Approximate values from a learned model for possibly hypothetical materials (not calculations)

According to ML-r2SCAN, cubic ScPdRhSn in F$\bar{4}$3m has a reflectivity at 633 nm of 40 %.

According to ML-r²SCAN shifted to the HSE06 gap, triclinic CsRhF$_4$ in P$\bar{1}$ has a photon energy at which the direct absorption coefficient reaches 10 μm⁻¹ of 4.7 eV.

According to ML-HSE06, P on Si's site in SiC in R3m (remark: further charges may be stable) has a (+/0) level's depth below the conduction band minimum of 0.0 eV.

According to ML-r2SCAN, rhombohedral Li$_8$Zn$_2$Ge$_3$ in R$\bar{3}$c has a bare intraband plasma frequency ħω_p of 2.4 eV.

According to ML-r2SCAN, BaB4Al6 in P-6m2 has a formation energy with SOC of -0.1 eV atom⁻¹.

At the ML-HSE06 level, a P-on-Se substitution (PSe) in orthorhombic BaLuCuSe$_3$ in Pnma (remark: further charges may be stable) shows a (0/−) level's depth below the conduction band minimum of 1.4 eV.

At the ML-r2SCAN level, orthorhombic CaPdIn$_4$ in Cmcm shows a dielectric loss factor ε″ at 633 nm wavelength of 23.

At the ML-r2SCAN level, Y2Ga3Al3 in R-3m shows a magnetic moment per atom of 0.00 μB/atom.

At the ML-r2SCAN level, trigonal HfZr$_2$Co$_{12}$Ag$_3$ in P$\bar{3}$m1 shows a Re(ε) at 633 nm of -6.

At the ML-r²SCAN shifted to the HSE06 gap level, trigonal InAlTeO$_6$ in P$\bar{3}$1c shows a Δn at 589 nm of 0.04.

According to ML-r²SCAN+rVV10, cubic La$_2$Sc$_3$FeSb$_5$ in Pm$\bar{3}$m has a reflectance trough wavelength of 540 nm.

At the ML-r²SCAN, against HSE06's band edges level, a H interstitial (H$_\text{i}$) in rhombohedral Y$_3$Zr$_4$O$_{12}$F in R3 shows a deepest defect energy level (above the VBM or below the CBM, whichever is closer) of 2.0 eV.

According to ML-r2SCAN, tetragonal Ba$_4$InSi$_6$Ir$_3$Rh$_3$ in I$\bar{4}$m2 has a slope of ln(magnetic moment) vs. ln(volume) of 0.7.

At the ML-r2SCAN level, cubic Ca$_2$Ti$_3$O$_8$ in P4$_3$32 shows a polaron effective mass m*$_p$ (electron) of 5 mₑ.

According to ML-r²SCAN+rVV10, against HSE06's band edges, a Se interstitial (Se$_\text{i}$) in monoclinic Ba$_7$Bi$_4$O in C2/m has a deepest defect energy level (above the VBM or below the CBM, whichever is closer) of 0.41 eV.

According to ML-r2SCAN, Cs3Au7 in P-1 has a single-crystal elastic constant C44 of 16 GPa.